Calculated results with some random noise added

monoclinic HfO2, single Sn atom replacing Hf in the first coordination shell of the Ta-on-Hf substitution | approximate HSE06 | +1/-1 charge-state transition energy above the VBM 4.78 eV